Estimated by a model fitted to DFT

compound & theory & remark & interfacial work of separation [J/m2] \\
\hline
Pnma TiB(001) on P63/mmc PtSn(10-10) & estimated r2SCAN+rVV10 & - & 2.74 \\
Pmn21 AgCd2GaS4(100) on I222 Ag2BaSnS4(001) & estimated r2SCAN+rVV10 & - & 0.76 \\
RbLuO$_{2}$(10$\bar{1}$4)/trigonal SiO$_{2}$(01$\bar{1}$1) stack & estimated r2SCAN+rVV10 & - & 0.93 \\
Na(110)/TaB(001) stack & estimated r2SCAN+rVV10 & - & 1.33 \\
BaNbO$_{3}$(111)/SrSn(001) stack & estimated r2SCAN+rVV10 & - & 1.35 \\
Fd-3m MgCu2(111) on Immm CsS(010) & estimated r2SCAN+rVV10 & this method failed a lab check: work of separation & 0.93 \\
MnPd(101)/BaNb$_{4}$O$_{6}$(001) stack & estimated r2SCAN+rVV10 & - & 1.58 \\
I41/amd Mo2N(101) on C2/m Ga4GeO8(001) & estimated r2SCAN+rVV10 & this method failed a lab check: work of separation & 2.91 \\